the interface of InAs with In0.4375Al0.3125Ga0.25As, strained to In0.6875Ga0.3125As (001) was studied in ML-HSE06 with spin–orbit coupling (remark: this method failed a lab check), where its electron barrier from the first layer into the second equals 0.47 eV.
Within ML-HSE06 with spin–orbit coupling, the interface of In0.1875Al0.125Ga0.6875As with In0.3125Al0.5625Ga0.125As, strained to AlP0.4375Sb0.5625 (001) (remark: this method failed a lab check) is found to have an electron barrier from the first layer into the second of 0.37 eV.
the interface of Hg0.6875Zn0.3125S0.6875Te0.3125 with In0.1875Al0.8125As0.1875Sb0.8125, strained to InAs (001) was studied in ML-HSE06 with spin–orbit coupling (remark: this method failed a lab check), where its electron barrier from the first layer into the second equals 1.42 eV.
Within ML-HSE06 with spin–orbit coupling, the interface of AlxGa1−xSb (x = 0.5625) with Al0.625Ga0.375As0.5625P0.4375, strained to GaAs (001) (remark: this method failed a lab check) is found to have an electron barrier from the first layer into the second of 0.09 eV.
Within ML-HSE06 with spin–orbit coupling, the interface of AlP with GaAs1−xPx (x = 0.8125), strained to Zn0.875Mg0.125S (110) (remark: this method failed a lab check) is found to have an electron barrier from the first layer into the second of 0.57 eV.
the interface of ZnSe1−xTex (x = 0.6875) with GaAs, strained to AlAs0.8125Sb0.1875 (001) was studied in ML-HSE06 with spin–orbit coupling (remark: this method failed a lab check), where its electron barrier from the first layer into the second equals -0.65 eV.
Within ML-HSE06 with spin–orbit coupling, the interface of HgxMg1−xTe (x = 0.125) with HgxMg1−xTe (x = 0.1875), strained to CdTe (001) (remark: this method failed a lab check) is found to have an electron barrier from the first layer into the second of -0.19 eV.
Within ML-HSE06 with spin–orbit coupling, the interface of GaAs1−xPx (x = 0.125) with GaAs, strained to GaSb (001) (remark: this method failed a lab check) is found to have an electron barrier from the first layer into the second of -0.01 eV.
the interface of ZnSe1−xTex (x = 0.125) with ZnS1−xTex (x = 0.4375), strained to AlAs (001) was studied in ML-HSE06 with spin–orbit coupling (remark: this method failed a lab check), where its electron barrier from the first layer into the second equals 0.29 eV.
AlAs0.125Sb0.875/In0.25Ga0.75As on GaSb(001) was studied in ML-HSE06 with spin–orbit coupling (remark: this method failed a lab check), where its electron barrier from the first layer into the second equals -1.25 eV.
Within ML-HSE06 with spin–orbit coupling, the interface of InP with Al0.25Ga0.75As0.625Sb0.375, strained to InP (001) (remark: this method failed a lab check) is found to have an electron barrier from the first layer into the second of 0.29 eV.
Within ML-HSE06 with spin–orbit coupling, the interface of InAs1−xPx (x = 0.6875) with In0.0625Al0.9375As0.125P0.875, strained to GaAs (001) (remark: this method failed a lab check) is found to have an electron barrier from the first layer into the second of 0.14 eV.
the interface of InP with In0.625Al0.375As0.625P0.375, strained to In0.625Al0.375As (001) was studied in ML-HSE06 with spin–orbit coupling (remark: this method failed a lab check), where its electron barrier from the first layer into the second equals 0.20 eV.
Within ML-HSE06 with spin–orbit coupling, the interface of AlAs1−xPx (x = 0.125) with AlAs1−xPx (x = 0.5625), strained to InP (110) (remark: this method failed a lab check) is found to have an electron barrier from the first layer into the second of -0.20 eV.
the interface of ZnxCd1−xSe (x = 0.375) with InxAl1−xAs (x = 0.6875), strained to InP (001) was studied in ML-HSE06 with spin–orbit coupling (remark: this method failed a lab check), where its electron barrier from the first layer into the second equals 0.13 eV.
the interface of In0.25Ga0.75As0.1875Sb0.8125 with In0.25Ga0.75As0.4375Sb0.5625, strained to Al0.3125Ga0.6875Sb (001) was studied in ML-HSE06 with spin–orbit coupling (remark: this method failed a lab check), where its electron barrier from the first layer into the second equals -0.16 eV.
the interface of Si1−xGex (x = 0.6875) with Si0.5Ge0.375Sn0.125, strained to GaAs (001) was studied in ML-HSE06 with spin–orbit coupling (remark: this method failed a lab check), where its electron barrier from the first layer into the second equals -0.04 eV.
the interface of MgS1−xTex (x = 0.5) with InxAl1−xAs (x = 0.8125), strained to GaSb (001) was studied in ML-HSE06 with spin–orbit coupling (remark: this method failed a lab check), where its electron barrier from the first layer into the second equals -1.35 eV.
Within ML-HSE06 with spin–orbit coupling, the interface of InxGa1−xAs (x = 0.25) with InP1−xSbx (x = 0.4375), strained to InP0.5625Sb0.4375 (001) (remark: this method failed a lab check) is found to have an electron barrier from the first layer into the second of 0.42 eV.
the interface of AlAs with Al0.25Ga0.75As0.625Sb0.375, strained to In0.25Al0.75As (001) was studied in ML-HSE06 with spin–orbit coupling (remark: this method failed a lab check), where its electron barrier from the first layer into the second equals 0.14 eV.
the interface of In0.875Ga0.125As0.5Sb0.5 with In0.625Al0.25Ga0.125As0.8125P0.1875, strained to GaSb (001) was studied in ML-HSE06 with spin–orbit coupling (remark: this method failed a lab check), where its electron barrier from the first layer into the second equals 0.10 eV.
Within ML-HSE06 with spin–orbit coupling, the interface of AlAs1−xSbx (x = 0.6875) with AlAs1−xSbx (x = 0.5), strained to GaAs (001) (remark: this method failed a lab check) is found to have an electron barrier from the first layer into the second of 0.04 eV.
the interface of InxGa1−xAs (x = 0.5625) with AlxGa1−xSb (x = 0.0625), strained to InP (001) was studied in ML-HSE06 with spin–orbit coupling (remark: this method failed a lab check), where its electron barrier from the first layer into the second equals 0.88 eV.
the interface of Si1−xGex (x = 0.34375) with Si1−xGex (x = 0.71875), strained to GaAs (001) was studied in ML-HSE06 with spin–orbit coupling (remark: this method failed a lab check), where its electron barrier from the first layer into the second equals 0.37 eV.
Within ML-HSE06 with spin–orbit coupling, the interface of In0.25Ga0.75As0.625P0.375 with AlAs, strained to GaAs (110) (remark: this method failed a lab check) is found to have an electron barrier from the first layer into the second of 0.10 eV.
Within ML-HSE06 with spin–orbit coupling, the interface of Cd0.3125Mg0.6875S0.625Te0.375 with HgxZn1−xS (x = 0.3125), strained to ZnSe (001) (remark: this method failed a lab check) is found to have an electron barrier from the first layer into the second of -0.75 eV.
Within ML-HSE06 with spin–orbit coupling, the interface of Ge1−xSnx (x = 0.03125) with InxGa1−xP (x = 0.3125), strained to AlSb (001) (remark: this method failed a lab check) is found to have an electron barrier from the first layer into the second of 0.44 eV.
Al0.6875Ga0.3125N/Mg0.0625Cd0.25Zn0.6875O on GaN(0001) was studied in ML-HSE06 with spin–orbit coupling (remark: this method failed a lab check), where its electron barrier from the first layer into the second equals -1.58 eV.
Al0.9375Ga0.0625P/GaAs on GaAs(110) was studied in ML-HSE06 with spin–orbit coupling (remark: this method failed a lab check), where its electron barrier from the first layer into the second equals 0.17 eV.
In0.75Al0.25As0.9375P0.0625/In0.4375Al0.5625As on InP(110) was studied in ML-HSE06 with spin–orbit coupling (remark: this method failed a lab check), where its electron barrier from the first layer into the second equals 0.32 eV.
Within ML-HSE06 with spin–orbit coupling, Si0.6875Ge0.3125/Si0.625Ge0.375 on Si0.5Ge0.5(001) (remark: this method failed a lab check) is found to have an electron barrier from the first layer into the second of 0.06 eV.
In0.375Ga0.625As/AlAs0.375Sb0.625 on GaSb(001) was studied in ML-HSE06 with spin–orbit coupling (remark: this method failed a lab check), where its electron barrier from the first layer into the second equals 1.06 eV.